Properties predicted by machine learning.

When Fe₃Pt on a Si (110) substrate is calculated with ML-r2SCAN with HSE06 band edges (remark: this method failed a lab check), the φ_Bn is 0.56 eV.
We ran an ML model of the study of a defect (r2SCAN, against HSE06's band edges, with one trapped carrier's self-interaction removed) on interstitial H (Hᵢ) in Al₂ZnGeN₄ (I4̄2m) (remark: further charges may be stable) and found that its ΔH_f of the defect at E_F = E_VBM + E_g/2 in its most favorable growth limit is 1.67 eV.
When CoAl on a CdSe (101̄0) substrate is calculated with ML-DFT (r2SCAN), the interfacial energy γ is 1.16 J/m².
When RhSb on c-BN(110) is calculated with ML-DFT (r2SCAN), the interfacial energy γ is 3.79 J/m².